amorphous Ge52Bi48 oxide by ML-r2SCAN+rVV10 (remark: a learned potential made the glass) => mass density ρm 6.58 g/cm^3
Zn₃₃.₃Te₁₁.₁O₅₅.₆ glass by ML-r2SCAN+rVV10 (remark: a learned potential made the glass) => mass density ρm 5.60 g/cm^3
indium-gallium-germanium-sulfur glass (29 at.% In, 13 at.% Ga, 33 at.% Ge and 25 at.% S) by ML-r2SCAN+rVV10 (remark: a learned potential made the glass) => mass density ρm 5.21 g/cm^3
amorphous Sb24Ga9Te49Se18 by ML-r2SCAN+rVV10 (remark: a learned potential made the glass) => mass density ρm 5.57 g/cm^3
gallium-antimony-tellurium-selenium glass (11 at.% Ga, 21 at.% Sb, 59 at.% Te and 9 at.% Se) by ML-r2SCAN+rVV10 (remark: a learned potential made the glass) => mass density ρm 5.62 g/cm^3
amorphous In51Si28Ca12Al9 oxide by ML-r2SCAN+rVV10 (remark: a learned potential made the glass) => mass density ρm 4.87 g/cm^3
iron-cobalt-niobium glass (81 at.% Fe, 10 at.% Co and 9 at.% Nb) by ML-r2SCAN (remark: a learned potential made the glass) => mass density ρm 7.91 g/cm^3
amorphous Hf70Mo30 oxide by ML-r2SCAN+rVV10 (remark: a learned potential made the glass) => mass density ρm 7.82 g/cm^3
Al₃₆.₁Ba₄.₉O₅₉ glass by ML-r2SCAN+rVV10 (remark: a learned potential made the glass) => mass density ρm 3.47 g/cm^3
non-crystalline Hf$_{0.91}$Y$_{0.09}$O$_{1.327}$N$_{0.419}$ by ML-r2SCAN+rVV10 (remark: a learned potential made the glass) => mass density ρm 9.43 g/cm^3
Ge₂₄.₃Nb₄.₃Ti₃Bi₁.₃O₆₇.₂ glass by ML-r2SCAN+rVV10 (remark: a learned potential made the glass) => mass density ρm 3.89 g/cm^3
amorphous Bi50Si43Mo7 oxide by ML-r2SCAN+rVV10 (remark: a learned potential made the glass) => mass density ρm 6.07 g/cm^3
Al₂₀.₃Hf₁₀.₆La₉.₇O₄₅.₇N₁₃.₇ glass by ML-r2SCAN+rVV10 (remark: a learned potential made the glass) => mass density ρm 5.91 g/cm^3
Ta₂₆.₈Hf₃O₆₄.₆N₅.₆ glass by ML-r2SCAN+rVV10 (remark: a learned potential made the glass) => mass density ρm 7.97 g/cm^3
Hf₂₈.₇Ta₆.₇O₄₅.₂N₁₉.₄ glass by ML-r2SCAN+rVV10 (remark: a learned potential made the glass) => mass density ρm 9.76 g/cm^3
Ge₂₄.₇Hf₁₁.₁O₄₉.₄N₁₄.₈ glass by ML-r2SCAN+rVV10 (remark: a learned potential made the glass) => mass density ρm 6.03 g/cm^3